Surrogate-model predictions

At the ML-r2SCAN+rVV10 level, CuAu(101) on Al-ended Ti2AlC(0001) (211 MAX structure) (remark: this method has passed no lab check, and failed one on pairs that react) shows a work of separation of 2.84 J/m^2.
At the ML-r2SCAN+rVV10 level, I4/mmm Cs2HgO2(101) on Pm-3m TlBr(110) shows a work of separation of 0.44 J/m^2.
At the ML-r2SCAN+rVV10 level, CuS2 (100) on a SiGe (110) substrate (remark: this method failed a lab check: work of separation) shows a work of separation of 1.28 J/m^2.
At the ML-r2SCAN+rVV10 level, tetragonal MoO2 (001) on a Sr2Si (100) substrate (remark: this method failed a lab check: work of separation) shows a work of separation of 1.67 J/m^2.
According to ML-r2SCAN+rVV10, Zr (0001) on a CoPt (100) substrate has a work of separation of 5.47 J/m^2.
At the ML-r2SCAN+rVV10 level, the interface between Pt (111) and MgSiN2 (100) (β-NaFeO2 type) (remark: this method failed its lab check) shows a work of separation of 2.5 J/m^2.
According to ML-r2SCAN+rVV10, Au (111) on a VRh3 (111) substrate has a work of separation of 3.32 J/m^2.
At the ML-r2SCAN+rVV10 level, Pm-3m HfRu(110) on Pm-3m YZn(110) shows a work of separation of 3.06 J/m^2.
According to ML-r2SCAN+rVV10, Pt6Si5 (001) on a PbTe (111) substrate (remark: this method failed a lab check: work of separation) has a work of separation of 0.91 J/m^2.
At the ML-r2SCAN+rVV10 level, NiAl (110) on a Ti8Se3 (20-1) substrate shows a work of separation of 3.42 J/m^2.
According to ML-r2SCAN+rVV10, P63/mmc ScTe(10-10) on Pnma PdGe(101) has a work of separation of 1 J/m^2.
According to ML-r2SCAN+rVV10, the interface between Sc (0001) and WSi2 (101) (molybdenum disilicide type) (remark: this method has passed no lab check, and failed one on pairs that react) has a work of separation of 3.93 J/m^2.
According to ML-r2SCAN+rVV10, P42/nmc HfO2(001) on I41/a CaWO4(001) has a work of separation of 2.35 J/m^2.
At the ML-r2SCAN+rVV10 level, P-6m2 NbN(10-10) on Imm2 Cu2GeTe3(121) shows a work of separation of 0.63 J/m^2.
According to ML-r2SCAN+rVV10, Zn (0001) on a SrTl (111) substrate has a work of separation of 1.23 J/m^2.
At the ML-r2SCAN+rVV10 level, YPd3 (111) on a MgAl2O4 (111) substrate (remark: this method failed a lab check: work of separation) shows a work of separation of 2.94 J/m^2.
At the ML-r2SCAN+rVV10 level, PrMg2 (111) on an AlB2 (10-12) substrate shows a work of separation of 2.99 J/m^2.
At the ML-r2SCAN+rVV10 level, Fm-3m Mg2Sn(111) on F-43m CdTe(111)A shows a work of separation of 0.93 J/m^2.
According to ML-r2SCAN+rVV10, Pt2Ge (10-11) on an Ag2BaGeS4 (001) substrate (remark: this method failed a lab check: work of separation) has a work of separation of 1.14 J/m^2.
According to ML-r2SCAN+rVV10, ZrAl3 (001) on a Cu2ZnSnSe4 (001) substrate (remark: this method failed a lab check: work of separation) has a work of separation of 1.87 J/m^2.
According to ML-r2SCAN+rVV10, IrGe (001) on an AgAlTe2 (110) substrate (remark: this method failed a lab check: work of separation) has a work of separation of 1.08 J/m^2.
At the ML-r2SCAN+rVV10 level, SrMg (110) on a Ni3Se2 (10-11) substrate shows a work of separation of 1.7 J/m^2.
At the ML-r2SCAN+rVV10 level, CoSn (0001) on a Fe2O3 (0001) substrate (remark: this method failed a lab check: work of separation) shows a work of separation of 1.94 J/m^2.
At the ML-r2SCAN+rVV10 level, ZrRh3 (111) on an Al (100) substrate shows a work of separation of 4.42 J/m^2.
According to ML-r2SCAN+rVV10, Fm-3m Ir(111) on C2/m In2Ge2O7(010) (remark: this method failed a lab check: work of separation) has a work of separation of 1.72 J/m^2.
At the ML-r2SCAN+rVV10 level, CoSi2 (110) on a NaCl (100) substrate (remark: this method failed a lab check: work of separation) shows a work of separation of 0.33 J/m^2.
At the ML-r2SCAN+rVV10 level, PrCd (100) on a Ni3P (100) substrate shows a work of separation of 3.42 J/m^2.
According to ML-r2SCAN+rVV10, Pmmn CuTe(001) on R-3m NaHoS2(10-14) (remark: this method failed a lab check: work of separation) has a work of separation of 0.25 J/m^2.
At the ML-r2SCAN+rVV10 level, Hf2Ge (101) on a HoTl (100) substrate shows a work of separation of 2.81 J/m^2.
At the ML-r2SCAN+rVV10 level, P63/mmc RhTe(10-10) on P63/mmc Mg(0001) shows a work of separation of 1.32 J/m^2.
According to ML-r2SCAN+rVV10, F-43m ZrCoBi(110) on P3m1 CuScS2(11-20) has a work of separation of 1.37 J/m^2.
According to ML-r2SCAN+rVV10, Cu2HgSiTe4 (110) on a CuGaTe2 (110) substrate has a work of separation of 0.68 J/m^2.